Output of a DFT surrogate for real and hypothetical materials:

Calculations on a Mg substitutional on In in hexagonal InSb (space group No. 186) with ML-r²SCAN+rVV10 with HSE06 band edges (remark: further charges may be stable) yield a trap level Et − Ev (0/1−) of 0.04 eV. Calculations on a S vacancy defect in tetragonal Ag₂FeGeS₄ (space group No. 82) with ML-r²SCAN with HSE06 band edges (remark: further charges may be stable) yield a trap level Et − Ev (0/1−) of 1.56 eV. Calculations on an As substitutional on S in hexagonal Sc₂O₂S (space group No. 194) with ML-HSE06 (remark: further charges may be stable) yield a trap level Et − Ev (0/1−) of 1.33 eV. Calculations on a Lu vacancy defect in triclinic Rb₃Lu₆Bi₆B₈Br₂₅ (space group No. 1) with ML-r²SCAN+rVV10 with HSE06 band edges (remark: further charges may be stable) yield a trap level Et − Ev (0/1−) of 0.62 eV. Calculations on a S substitutional on Br in tetragonal TbBi₂O₄Br (space group No. 123) with ML-HSE06 (remark: further charges may be stable; 4f levels left out) yield a trap level Et − Ev (0/1−) of 0.98 eV. With ML-r²SCAN+rVV10 with HSE06 band edges, we obtain for H in an interstitial position in orthorhombic SrAg₂GeSe₄ (space group No. 23) (remark: further charges may be stable) a trap level Et − Ev (0/1−) of 0.00 eV. Calculations on a C substitutional on P in monoclinic ordered K₀.₅Na₁.₅CuP (space group No. 6) with ML-r²SCAN with HSE06 band edges (remark: further charges may be stable) yield a trap level Et − Ev (0/1−) of 0.92 eV. With ML-DD-RSH-CAM, we obtain for a N substitutional on S in rhombohedral ordered Mg₀.₅Zn₀.₅Se₀.₅S₀.₅ (space group No. 160) (remark: further charges may be stable) a trap level Et − Ev (0/1−) of 0.68 eV.